{"compound": "RhSn2 on AlGaN2(10-10)", "method": "ML-r2SCAN with HSE06 band edges", "remark": "this method failed a lab check", "electron barrier [eV]": 2.10}
{"compound": "Ca3Mg4Zn4CdAs8", "space_group": "P-31c", "method": "ML-HSE", "electronic permittivity": 10.0}
{"compound": "NbO5V", "space_group": "P4/n", "method": "ML-r²SCAN", "electronic permittivity": 5.10}
{"compound": "Sr3CuIn3Ge2", "space_group": "P-62m", "method": "ML-r²SCAN", "estimated band gap [eV]": 0.00}
{"compound": "Fe2NiSe4(201) surface", "space_group": "C2/m", "method": "ML-rev-vdW-DF2", "surface energy [J/m2]": 0.48}
{"compound": "film of orthorhombic CoB (001) on orthorhombic CsCuO (110)", "method": "ML-r2SCAN+rVV10 with HSE06 band edges", "remark": "this method failed a lab check", "electron barrier [eV]": 1.60}
{"compound": "C8Ga3Hf7TiZr21", "space_group": "P2/m", "method": "ML-r²SCAN", "estimated band gap [eV]": 0.00}
{"compound": "tetragonal AgAlSe2 (110) on a trigonal Er2O2Se (0001) substrate", "method": "ML-r2SCAN+rVV10", "remark": "this method failed a lab check", "work of separation [J/m²]": 0.77}